Neural-network predictions for possibly hypothetical materials (not first-principles results):

Q: What does ML-r2SCAN+rVV10 give for monolayer ZrS2 on Co(0001)?
A: The unrelaxed W_sep is 1.44 J/m².

Q: What does an ML model of a dielectric-dependent hybrid+SOC give for β-Al0.5In0.25Ga1.25O3/β-AlIn0.25Ga0.75O3 on β-Al0.75Ga1.25O3(010) (remark: this method failed a lab check)?
A: The valence band discontinuity ΔE_v (positive if higher in the first layer) is 0.20 eV.

Task: estimate the ML-DFT (r2SCAN) result for a-Al2O3 with an IrOs metal gate (remark: a learned potential made the glass).
Answer: rigid work of separation 1.66 J/m²

Task: estimate the ML-DFT (r2SCAN) result for the (010) AsBaBi surface [P21/m].
Answer: vacuum work function 3.15 eV

Q: What does ML-hybrid DFT (HSE06) give for the point defect La_Ag in Ag4K2Te3 [C2/m] (remark: further charges may be stable)?
A: The acceptor ionization energy (-/0) is 0.91 eV.

Task: estimate the ML-DFT (r2SCAN) result for the (111) AlFe22Mn13 surface [P4/mmm].
Answer: DFT-r2SCAN adsorption energy of atomic oxygen -1.55 eV

Q: What does ML-r2SCAN+rVV10 give for BaBi2MgNa2 [Pmc21]?
A: The predicted E_g is 0.51 eV.

Q: What does ML-r2SCAN+rVV10 give for the point defect V_La⁰ in Cd3LaPd2 [P6/mmm] (La-rich)?
A: The energy of formation is 3.25 eV.

Task: estimate the ML-DFT (r2SCAN) result for CaSn3Zn [I-4m2].
Answer: enthalpy of formation -0.19 eV/atom

Task: estimate the ML-hybrid DFT (HSE06) result for RbGdBeF6 [P21/m].
Answer: predicted E_g 9.53 eV

Task: estimate the ML-r2SCANh result for Y8Hg7PbSi16As32 [P1].
Answer: enthalpy of formation -0.46 eV/atom

Q: What does ML-DFT (r2SCAN) give for Au4Zn5 [I4/mmm]?
A: The plasma frequency ω_p is 8.06 eV.

Q: What does ML-DFT-PBEsol give for the (001) Cl4CsCu2OY surface [Pmma]?
A: The VBM depth below vacuum is 4.19 eV.

Q: What does ML-DFT (r2SCAN) give for GaLaLu [P63/mmc]?
A: The modulus of rigidity is 29.8 GPa.

Task: estimate the ML-r2SCAN+rVV10 result for Mg2Se8Sn3 [P-3m1].
Answer: electron effective mass m* 0.264 m₀

Q: What does ML-r2SCAN+rVV10 with HSE06 band edges give for a Na2PtO2(011)/Si(111) junction?
A: The valence band discontinuity ΔE_v (positive if higher in the film) is -0.91 eV.

Q: What does ML-HSE06+SOC give for In0.5625Al0.3125Ga0.125As/InAlP (In fraction 0.8125), (001) orientation, at the in-plane lattice constant of GaAs (remark: this method failed a lab check)?
A: The conduction band discontinuity ΔE_c (positive if higher in the second layer) is 0.23 eV.

Task: estimate the ML-DFT (r2SCAN) result for CaLa3Zn3 [Cmmm].
Answer: plasma frequency ω_p 2.52 eV

Task: estimate the ML-DFT (r2SCAN) result for CaAg on O-terminated diamond(110).
Answer: areal energy density of the interface -1.20 J/m²

Q: What does ML-r2SCAN+U give for FNi4O7 [Pc]?
A: The enthalpy of formation is -0.86 eV/atom.

Q: What does ML-r2SCAN+rVV10 give for Ti5Se4(110) covered by YRh2(111) (remark: this method failed a lab check)?
A: The work of separation is 2.05 J/m².

Task: estimate the ML-r2SCAN+rVV10 with HSE06 band edges result for Co(0001) in contact with LaAlO3(11−20).
Answer: φ_Bn 1.56 eV

Task: estimate the ML-r2SCAN+rVV10 result for monolayer WSe2 on Sb(0001).
Answer: unrelaxed W_sep 0.26 J/m²

Q: What does ML-hybrid DFT (HSE06) give for Be4O5Zn [I-4]?
A: The predicted E_g is 6.78 eV.

Task: estimate the ML-DFT (r2SCAN) result for the point defect V_Ti⁰ in Li4S4Ti [I-42m] (Ti-rich).
Answer: energy of formation 7.38 eV

Q: What does ML-DFT (r2SCAN) give for W2Mo2Mn [Cmme]?
A: The predicted E_g is 0.00 eV.

Task: estimate the ML-hybrid DFT (HSE06) result for the (012) I10IrNb6 surface [I212121] (from the bulk band edges).
Answer: VBM depth below vacuum 5.12 eV

Q: What does ML-r2SCAN+rVV10 with HSE06 band edges give for a MgBr2(0001)/GaTe(20-1) junction?
A: The valence band discontinuity ΔE_v (positive if higher in the film) is -2.92 eV.

Task: estimate the ML-DFT (r2SCAN) result for O6SiSrY2 [R3].
Answer: static ε_r 15.9

Task: estimate the ML-r2SCAN+rVV10 result for Na(110) on TaN-ended Ta2N(10−11) (ε-Fe2N structure) (remark: this method failed a lab check).
Answer: work of separation 1.13 J/m²

Q: What does ML-DFT (r2SCAN) give for the (010) B2RhSc3 surface [Cm]?
A: The γ_surf is 1.57 J/m².

Q: What does ML-r2SCAN+rVV10 give for Cl2H6N2OSe4V [P-1]?
A: The electron effective mass m* is 2.8 m₀.